Within ML-r²SCAN+rVV10, 1L GeS on a CoSi₂(111) electrode is found to have an unrelaxed work of separation W_sep of 1.18 J m-2. a Si channel with an Y₀.₆Ge₀.₄O₁.₂₄N₀.₃₁ dielectric was studied in ML-r²SCAN with hybrid band edges (remark: a learned potential made the glass; this method failed a lab check), where its electron barrier height equals 1.23 eV. Within ML-r²SCAN, Cs₂Na₂TlB₁₁As₁₀P₂ (Pm, No. 6) is found to have a bulk modulus B of 43.9 GPa. Within ML-r²SCAN, the In₂AsP(001)/TiAl₃ interface is found to have an interfacial energy of 0.78 J m-2.